Estimated by a model fitted to DFT

1. Pm3̄m Sc₃InN(100)/P6₃/mmc Lu(101̄0) interface: ML-predicted r2SCAN+rVV10 ideal work of separation 2.35 J m⁻²
2. R3̄m RbErO₂(101̄4)/R3̄m NaHoS₂(0001) interface: ML-predicted r2SCAN+rVV10 ideal work of separation 0.72 J m⁻²